Estimates for ideal, clean interfaces

cubic titanium carbide (100)/rhombohedral perovskite LaCuO3 (11-20) interface / surrogate r²SCAN+rVV10 / separation work: 2.7 J/m^2